Compound  Space group  Method  Valence spin splitting coefficient α [eV Å]
In2AgLa3Te8  No. 14  ML-r²SCAN + spin-orbit coupling  0.0000
KFr2SbI6  No. 225  ML-r²SCAN + spin-orbit coupling  0.0000
Ba4SrS5  No. 139  ML-r²SCAN + spin-orbit coupling  0.0000
NaHf2N3  C2/c  ML-r²SCAN + spin-orbit coupling  0.0000
Ni3ScLi3F12  No. 221  ML-r²SCAN + spin-orbit coupling  0.0000
GaCa2SbO6  No. 87  ML-r²SCAN + spin-orbit coupling  0.0000
RaSO4  P21/c  ML-r²SCAN + spin-orbit coupling  0.0000
Al2SrSiO6  No. 15  ML-r²SCAN + spin-orbit coupling  0.0000
C16H18Cl2O2Sn  No. 2  ML-r²SCAN + spin-orbit coupling  0.0000
lithium zinc chloride (Li2ZnCl4)  No. 227  ML-r²SCAN + spin-orbit coupling  0.0000
MoLu2Sr3O9  No. 164  ML-r²SCAN + spin-orbit coupling  0.0000
K2NaF3  No. 164  ML-r²SCAN + spin-orbit coupling  0.0000